Machine-learning estimates, not calculations

compound, method, remark, work of separation [J/m²]
Pd4Se(100)/ScPt3(110), ML-r2SCAN+rVV10, -, 3.58
La(001) on CoSi2(111) (fluorite structure), ML-r2SCAN+rVV10, "this method has passed no lab check, and failed one on pairs that react", 3.34
AgLaOS(102)/NdPdBi(110), ML-r2SCAN+rVV10, -, 1.41
Pb(001) on Ta-ended TaN(10−12) (tungsten carbide structure), ML-r2SCAN+rVV10, "this method has passed no lab check, and failed one on pairs that react", 2.32
NbPd3(001)/Cs(100), ML-r2SCAN+rVV10, -, 1.31
Hf(0001)/ScTaO4(010), ML-r2SCAN+rVV10, this method failed a lab check: work of separation, 1.81
Cu3Sn(001)/Ti(10-10), ML-r2SCAN+rVV10, -, 3.25
R-3m CuGaO2(01-12) on Fm-3m MgO(100), ML-r2SCAN+rVV10, -, 1.51
NbRh3(100)/CaTiO3(100), ML-r2SCAN+rVV10, this method failed a lab check: work of separation, 1.98
Pm-3m SrMnO3(111) on P63mc GaN(10-10), ML-r2SCAN+rVV10, -, 2.17
TaC(100)/RbTbSe2(0001), ML-r2SCAN+rVV10, this method failed a lab check: work of separation, 0.28
Pd3B(010)/FePt(101), ML-r2SCAN+rVV10, -, 2.75
La2O2Te(102)/NaCl(100), ML-r2SCAN+rVV10, -, 0.6
VB(101) with a Ni(001) overlayer, ML-r2SCAN+rVV10, "this method has passed no lab check, and failed one on pairs that react", 4.71
AcH2(111)/RuAl(111), ML-r2SCAN+rVV10, -, 3.46
Ti2N(210)/Sr2Nb5O9(001), ML-r2SCAN+rVV10, -, 2.47
P-3m1 Ag2F(10-10) on Pm-3m NbO(100), ML-r2SCAN+rVV10, -, 3.06
P21/m Nb2Se3(10-1) on I-43d Y2C3(110), ML-r2SCAN+rVV10, -, 1.83
LaCuO3(01-12)/FeP2(101), ML-r2SCAN+rVV10, this method failed a lab check: work of separation, 3.99
Fm-3m LaBi(100) on P6/mmm BaAg5(10-10), ML-r2SCAN+rVV10, -, 1.09
R-3m PdCoO2(0001) on P63/mmc MnAs(10-10), ML-r2SCAN+rVV10, -, 3.18
P6/mmm SrAg5(10-10) on P42/mnm TiO2(100), ML-r2SCAN+rVV10, this method failed a lab check: work of separation, 1.42
NiSi2(110)/SrRuO3(100), ML-r2SCAN+rVV10, -, 2.84
tetragonal YSi2(103)/MgO2H2(0001), ML-r2SCAN+rVV10, this method failed a lab check: work of separation, 0.34